Neural-network predictions for real and hypothetical materials (not first-principles results)

ML-DFT (r2SCAN) run on Ba8Cu2O17Ta3 (No. 36) (remark: without LO-TO splitting) finished: highest Γ-point phonon frequency = 796 1/cm
ML-r²SCAN0 run on Co3F10K (No. 225) (remark: without LO-TO splitting) finished: highest Γ-point phonon frequency = 678 1/cm
ML-DFT (r2SCAN) run on PbTa2O6 (Cc) (remark: without LO-TO splitting) finished: highest Γ-point phonon frequency = 935 1/cm
ML-r²SCAN0 run on LaInPO (R-3m) (remark: without LO-TO splitting) finished: highest Γ-point phonon frequency = 423 1/cm
ML-r²SCAN+U run on CoNb2O9Ra3 (No. 6) (remark: without LO-TO splitting) finished: highest Γ-point phonon frequency = 783 1/cm
ML-r²SCAN+U run on CdCoO6Os (No. 12) (remark: without LO-TO splitting) finished: highest Γ-point phonon frequency = 814 1/cm
ML-HSEsol run on LiHgPS4 (I-4) (remark: without LO-TO splitting) finished: highest Γ-point phonon frequency = 568 1/cm
ML-r²SCANh run on IrPS (Pca21) (remark: without LO-TO splitting) finished: highest Γ-point phonon frequency = 500 1/cm
ML-r²SCANh run on Ge2Hf3In3O9Re (No. 160) (remark: without LO-TO splitting) finished: highest Γ-point phonon frequency = 730 1/cm
ML-hybrid DFT (HSE06) run on La6O20P4Sr (No. 4) (remark: without LO-TO splitting) finished: highest Γ-point phonon frequency = 1118 1/cm
ML-r²SCAN+rVV10 run on C2H6CsN4O4P (No. 43) (remark: without LO-TO splitting) finished: highest Γ-point phonon frequency = 3569 1/cm
ML-DFT (r2SCAN) run on cadmium germanium nitride (No. 166) (remark: without LO-TO splitting) finished: highest Γ-point phonon frequency = 637 1/cm